Surrogate-model predictions

Task: estimate the ML-predicted HSE06 result for the B_C-Cd_C complex in 4H-SiC.
Answer: binding energy with pair and constituents neutral 1.46 eV

Q: What does surrogate HSE06 give for a complex of Ba occupying one Al site and Cl substituting for O at nearest-neighbour separation in α-Al2O3 in R-3c?
A: The binding energy (positive if they attract) (Fermi level at mid-gap) is 1.2 eV.

Task: estimate the ML-estimated HSE06 result for the Ta_B-Na_i pair in zinc-blende BAs.
Answer: fixed-charge binding energy for Ta_B(+2) + Na_i(+1) → Ta_B–Na_i(+3) -0.64 eV

Q: What does ML-estimated HSE06 give for one K atom in an interstitial position and S at a site normally held by N side by side in cubic BN?
A: The energy lowering upon pairing, S_N(+1) + K_i(+1) + 2 e⁻ → S_N–K_i(0) is -0.14 eV.

Q: What does surrogate HSE06 give for substitutional Sb on the In sublattice paired with a Na_i interstitial in bixbyite In2O3 in Ia-3?
A: The binding energy of the +3 complex is -0.69 eV.

Q: What does ML-HSE06 give for a complex of cadmium in place of one tin atom and zinc in place of one tin atom in rutile SnO2 in P42/mnm?
A: The energy lowering upon pairing, Cd_Sn(-1) + Zn_Sn(-1) → Cd_Sn–Zn_Sn(-2) is 0.65 eV.

Task: estimate the surrogate HSE06 result for a F atom at an interstitial site beside Be in place of one C atom in cubic diamond (C).
Answer: neutral-state association energy 3.58 eV

Q: What does ML-estimated HSE06 give for the C_i defect adjacent to interstitial Li in wurtzite AlN?
A: The pair binding energy at total charge +3 is -0.66 eV.

Task: estimate the ML-predicted HSE06 result for Zr on Ga's site next to interstitial Li in beta-Ga2O3 in C2/m.
Answer: binding energy (positive if they attract) (Zr_Ga(+1) + Li_i(+1) → Zr_Ga–Li_i(+2)) -0.39 eV

Task: estimate the estimated HSE06 result for the 1NN complex of the Nb_Hf substitutional defect with F substituting for O in HfO2 in Pca21.
Answer: binding energy associated with F_O(+1) + Nb_Hf(0) → F_O–Nb_Hf(+1) 0.05 eV

Q: What does estimated HSE06 give for C occupying one Ga site directly beside the Co_i defect in hexagonal GaN?
A: The binding energy associated with C_Ga(+1) + Co_i(+1) + 2 e⁻ → C_Ga–Co_i(0) is 1.58 eV.

Q: What does estimated HSE06 give for Zr substituting for Al beside Si on the Al site in zinc-blende AlAs?
A: The energy gain upon Si_Al(+1) + Zr_Al(-1) → Si_Al–Zr_Al(0) is 0.48 eV.

Task: estimate the surrogate HSE06 result for an extra Ni atom between lattice sites paired with the Cr_i defect at nearest-neighbour distance in zinc-blende GaSb.
Answer: binding energy (positive if they attract) (Cr_i(0) + Ni_i(0) → Cr_i–Ni_i(0)) 0.26 eV

Task: estimate the surrogate HSE06 result for the Mg-on-Zr substitution directly beside a vacancy left by a missing Zr atom in monoclinic ZrO2 in P21/c.
Answer: binding energy when E_F lies at mid-gap -1.05 eV

Q: What does surrogate HSE06 give for B on the Si sublattice paired with the Te_O substitutional defect at nearest-neighbour distance in α-quartz SiO2?
A: The binding energy (positive if they attract) (B_Si(+1) + Te_O(+2) → B_Si–Te_O(+3)) is 4.02 eV.

Q: What does surrogate HSE06 give for the Te_Ge-Mn_i complex in diamond-cubic Ge in Fd-3m?
A: The fixed-charge binding energy for Te_Ge(+2) + Mn_i(0) → Te_Ge–Mn_i(+2) is 0.16 eV.